{"formula": "GaPaTiO6", "sg": "P-1", "xc": "ML-r2SCAN", "electron band mass [mₑ]": 11.2}